# Approximate values from a learned model (not calculations)

With ML-DFT-HSE06, we obtain for lanthanum silicon oxynitride glass (La₀.₇Si₀.₃O₁.₁₂N₀.₃₅₄) (remark: a learned potential made the glass) an estimated electronic band gap taking tail states into account of 3.93 eV.